Surrogate-model predictions

{"formula": "monoclinic HfO2", "case": "Be_Hf-C_Hf complex", "xc": "ML-estimated HSE06", "remark": "shallow levels aren't counted", "transition level above valence band (+3/+2) [eV]": 0.35}
{"formula": "alpha-Al2O3", "case": "C on the Al site next to W replacing an Al atom", "xc": "surrogate HSE06", "remark": "shallow levels aren't counted", "ε(+1/0) − E_V [eV]": 4.33}